Rough figures, taken from calculations and perturbed at random

Formula & Space group & Case & Method & Remark & Result \\
\hline
hafnon, HfSiO4 & - & complex of substitutional Si on the Hf sublattice and Si at a Hf site & approximate HSE06 & some electrons of Si_Hf–Si_Hf(-4) may be the host's own; Si_Hf–Si_Hf(-4) may not be converged & defect-pair binding energy for Si_Hf(-2) + Si_Hf(-2) → Si_Hf–Si_Hf(-4) 0.64 eV \\
HfZrO4 & Pc & La_Hf-V_O complex, an ordered alloy & approximate HSE06 & the host may rearrange around La_Hf(+2) & binding energy when E_F lies at the host's own trapped hole's level 0.62 eV \\
zinc-blende AlAs & - & -2 state of Se_As–V_As pair & approximate r2SCAN & - & energy barrier for diffusion (excluding formation) (in all three dimensions) 2.56 eV \\
Si-I & - & first-neighbour pair formed by Au on the Si sublattice and a single C interstitial & approximate HSE06 & Au_Si–C_i(-1) can rearrange into a lower defect; Au_Si–C_i can rearrange into a lower defect & transition level above valence band (-1/-2) 1.1 eV \\
monoclinic HfO2 & P21/c & first-neighbour pair formed by Ba substituting for Hf and Lu at a site normally held by Hf & approximate HSE06 & the host may rearrange around Ba_Hf–Lu_Hf(0); the host may rearrange around Ba_Hf(+1); a lower state of Ba_Hf(+1) may be missing & binding energy evaluated at the host's own trapped hole's level -0.46 eV \\
low quartz (SiO2) & - & F_O-Sn_Si pair & approximate HSE06 & the host may rearrange around F_O–Sn_Si(-1) & binding energy at E_F = the conduction band's bottom 1.35 eV \\
Y3Al5O12 & Ia-3d & Si(i), q = +4, garnet & approximate HSE06 & - & hopping barrier for long-range diffusion (in all three dimensions) 1.41 eV \\
alpha-Al2O3 & R-3c & Ca_Al-Zn_Al complex & approximate HSE06 & - & binding energy (positive if they attract) (between neutral defects) 0.78 eV \\
2H-WSe2 & P63/mmc & Se monovacancy next to an empty Se lattice site & approximate HSE06 & - & thermodynamic charge transition level (0/-1) from the valence band 1.09 eV \\
rock-salt MgO & - & first-neighbour pair formed by Na at a site normally held by Mg and a single O vacancy & approximate HSE06 & - & binding energy associated with Na_Mg(-1) + v_O(+1) → Na_Mg–v_O(0) 0.71 eV \\
wurtzite GaN & - & Sc_Ga-Be_i complex & approximate HSE06 & - & binding energy for all-neutral constituents 0.65 eV \\
wurtzite AlN & P63mc & nearest-neighbor pair of interstitial H and Ge substituting for Al & approximate HSE06 & - & energy of the +2/0 transition above the valence band top 2.87 eV \\
2H-MoS2 & P63/mmc & first-neighbour pair formed by an empty Mo lattice site and Nb on the Mo sublattice & approximate HSE06 & Nb_Mo–v_Mo(-3) may not be converged & E(-2/-3) − E_VBM 1.43 eV \\
4H-SiC & - & Cl_C-O_i pair & approximate HSE06 & - & binding energy (positive if they attract) (Cl_C(0) + O_i(0) → Cl_C–O_i(0)) 2.88 eV \\
TiO2 & P42/mnm & interstitial gold diffusion, rutile, charge +1 & approximate r2SCAN & - & migration barrier (along [0 0 1]) 0.3 eV \\
monoclinic Ga2O3 & - & N on the O sublattice paired with a vacancy left by a missing Ga atom at nearest-neighbour distance & approximate HSE06 & N_O–v_Ga can rearrange into a lower defect & thermodynamic +4/+3 level above the valence band 1.88 eV \\
bixbyite In2O3 & - & Mg in place of one In atom paired with a vacant In site & approximate HSE06 & - & pair binding energy for a Fermi level at mid-gap 0.67 eV \\
cubic Y2O3 & Ia-3 & 1NN complex of one Si atom in place of a host Y atom with O at an interstitial site & approximate HSE06 & - & -1/-3 ionization level above the VBM 4.89 eV \\
zinc-blende GaP & F-43m & one Cd atom in place of a host Ga atom adjacent to the Te-on-P substitution & approximate HSE06 & - & equilibrium binding energy at the conduction band's bottom 0.32 eV \\
InGaZnO4 & - & Ca_i [+2], ordered crystalline & approximate HSE06 & - & activation energy for migration (along [0 1 0]) 1.56 eV \\
rhombohedral LaAlO3 & - & substitutional Hf on the Al site adjacent to a single Ca atom replacing La & approximate HSE06 & - & transition level above valence band (+1/0) 0.28 eV \\
diamond & - & Mg substituting for C adjacent to the C_i defect & approximate HSE06 & Mg_C–C_i(+1) has rearranged away from the named sites & transition level for +1/-1 relative to the VBM 3.03 eV \\
zircon, ZrSiO4 & - & Ta interstitial carrying total charge +2, unpaired electrons: 1 & approximate r2SCAN & - & migration energy (along [0 0 1]) 0.3 eV \\
BAs & F-43m & migration of interstitial Co, zinc-blende, charge +1, unpaired electrons: 2 & approximate HSE06 & - & hopping barrier for long-range diffusion (in all three dimensions) 1.99 eV \\